| formula | space group | system | functional | remark | result |
|---|---|---|---|---|---|
| a-Bi0.48Ba0.32Nb0.2O1.54 | - | - | ML-r2SCAN+rVV10 | a learned potential made the glass | gravimetric density 6.5 g cm⁻³ |
| a-Ge0.3Sb0.05Te0.31Se0.34 | - | - | ML-r2SCAN with HSE06's shift | a learned potential made the glass; this method failed a lab check | predicted Tauc gap 0.9 eV |
| (0 0 1)-oriented monoclinic LaIr3O6 surface | C2/m, monoclinic | - | ML-r2SCAN meta-GGA | - | surface formation energy 1.2 J m⁻² |
| a-Zr0.51N0.49 (mass density 2.488 g cm⁻³) | - | - | ML-r2SCAN+rVV10 | a learned potential made the glass | energy of formation -1.7 eV atom⁻¹ |
| film of monoclinic MgMoO4(110) on monoclinic LuTaO4(010) | - | - | ML-r2SCAN+rVV10 | this method failed a lab check | work of separation 0.8 J m⁻² |
| (0 0 1)-oriented orthorhombic AcIrO3 surface | Pnma, orthorhombic | from the bulk band edges | ML-r2SCAN meta-GGA | - | IP 4.3 eV |
| tetragonal Fe2MgSrSe4 | I-42m, tetragonal | substitutional sodium impurity at the strontium site, in the growth limit that most favours this defect | ML-r2SCAN with HSE06 band edges | further charges may be stable | ΔH_f (E_F = E_VBM + E_g/2) -0.1 eV |
| Zn3Be2S5 | Cm | neutral S vacancy, S-rich | ML-r2SCAN+rVV10 | - | E_form 3.7 eV |